According to ML-HSE06 hybrid DFT, Ni5GeAs2 in Immm has a predicted band-gap energy of 0.0 eV. According to ML-HSE06 hybrid DFT, Al on the Ge site in Nb$_{2}$CdGeTe$_{4}$ in #121 (remark: further charges may be stable) has a trap level E$_{t}$ − E$_{v}$ (-/0) of 0.2 eV. According to ML-HSE06+SOC, the interface of Ge with Al$_{0.6875}$Ga$_{0.3125}$As grown on In$_{0.5}$Ga$_{0.5}$P(001) (remark: this method failed a lab check) has a conduction-band offset (Al$_{0.6875}$Ga$_{0.3125}$As minus Ge) of 0.2 eV. According to ML-r²SCAN+rVV10, the (110) Mn$_{4}$Cu$_{6}$Ag$_{2}$Se$_{3}$S$_{4}$O$_{9}$ surface in #25 has a surface formation energy of 0.7 J m-2. According to ML-r2SCAN meta-GGA, the Cu host with Te solute at T = 800 K has a grain boundary segregation free energy of -0.9 eV. At the ML model of a learned potential level, amorphous Mg$_{0.53}$Si$_{0.33}$La$_{0.14}$O$_{1.24}$N$_{0.11}$ shows a density ρ of 3.5 g/cm3. According to ML-r²SCAN+rVV10 with HSE06 band edges, the Cu(100) (Fm$\bar{3}$m)/KLuS$_{2}$(0001) (R$\bar{3}$m) interface (remark: this method failed a lab check) has an electron Schottky barrier of 3.0 eV. According to ML-r2SCAN meta-GGA, a (10$\bar{1}$4)-oriented surface of ZnZrF$_{6}$ (zinc hexafluorozirconate) in #164 has a surface formation energy of 0.4 J m-2.